{"compound": "VNiSb", "space_group": "P4/nmm", "method": "ML-r2SCAN meta-GGA", "electronic DOS at the Fermi energy [per eV per atom]": 0.64}
{"compound": "NbVLa4", "space_group": "C2/m", "method": "ML-r2SCAN meta-GGA", "electronic DOS at the Fermi energy [per eV per atom]": 1.0}
{"compound": "La3MgAl2Ag6Bi4", "space_group": "P1", "method": "ML-r2SCAN meta-GGA", "electronic DOS at the Fermi energy [per eV per atom]": 0.29}
{"compound": "Y2CaPd2Pt7", "space_group": "Imm2", "method": "ML-r2SCAN meta-GGA", "electronic DOS at the Fermi energy [per eV per atom]": 0.58}
{"compound": "MgCuBi", "space_group": "P63mc", "method": "ML-r2SCAN meta-GGA", "electronic DOS at the Fermi energy [per eV per atom]": 0.16}
{"compound": "Zr5NbRu6", "space_group": "Immm", "method": "ML-r2SCAN meta-GGA", "electronic DOS at the Fermi energy [per eV per atom]": 0.42}
{"compound": "Hf2TiZn6", "space_group": "P6/mmm", "method": "ML-r2SCAN meta-GGA", "electronic DOS at the Fermi energy [per eV per atom]": 0.61}
{"compound": "Sc2Pt3Pd4Si", "space_group": "P-4m2", "method": "ML-r2SCAN meta-GGA", "electronic DOS at the Fermi energy [per eV per atom]": 0.42}